Predictions of a model fitted to DFT for real and hypothetical materials

Calculations on 75.8SiO₂-14.9K₂O-5.6P₂O₅-3.7B₂O₃ glass (mol%) with ML-r2SCAN+rVV10 (remark: a learned potential made the glass) yield a dens. of 2.23 g/cm3.
With ML-r2SCAN+rVV10, we obtain for Mg₄BaTe₅ (space group P2₁3, cubic) an electron band mass of 0.55 m_e.
With ML-DFT (r2SCAN), we obtain for dilute-limit Cu incorporation in indium (space group I4/mmm, tetragonal) a solution enthalpy referenced to the pure solute element of 0.77 eV.
Calculations on the Rb₂GeB₄O₉(101̄) surface (space group C2, monoclinic) with ML-DFT (r2SCAN) yield a surface energy γ of 0.62 J m-2.
With ML-DFT (r2SCAN), we obtain for P₀.₇₇La₀.₂₃O₁.₆₅₁N₀.₄₁₃ glass (remark: a learned potential made the glass) an ε(0) of 8.8.
Calculations on Co₄Mn₂Ba₃ (space group P1, triclinic) with ML-DFT (r2SCAN) yield an electrical resistivity at 300 K of 130 μΩ-cm.
With ML-r2SCAN+rVV10 with HSE06 band edges, we obtain for As₂O₅(101) on GaAs(110) a band offset VBM(film) − VBM(substrate) of -3.10 eV.
With ML-DFT (r2SCAN), we obtain for LaIr on amorphous Al2O3 (remark: a learned potential made the glass; this method failed a lab check) an effective work function (EWF) of 3.39 eV.